Note: every value here is a machine-learned estimate of the named method's result; none was calculated or measured. Some random noise has been added.

The estimated DFT (r2SCAN) result for the segregation energy per atom (most stable interface position minus a position inside the semiconductor) of germanium on a host lattice site where Ca meets Si(110) (remark: an idealized interface) is -0.2 eV.
This section concerns the carbon interstitial at the Si(110) face beneath a layer of NbIr (remark: an idealized interface), whose segregation energy per dopant atom in estimated DFT (r2SCAN) is about -3.5 eV.
Our estimated DFT (r2SCAN) estimate of the dopant segregation energy for the carbon interstitial at the interface of ZrAg on Si(001) (remark: an idealized interface) is -3.6 eV.
Estimated DFT (r2SCAN) | gold at an interstitial site at the junction of Zr₃Cu₄Si₂ and Si(110) (remark: an idealized interface) | dopant segregation energy | -2.59 eV
The estimated DFT (r2SCAN) data give the dopant segregation energy (best interface site relative to the semiconductor interior, negative if the interface is preferred) for a substitutional tellurium atom placed at the VRh₃ (relaxed from COD 1523066)-on-Si(111) interface (remark: an idealized interface) as about -1.6 eV.
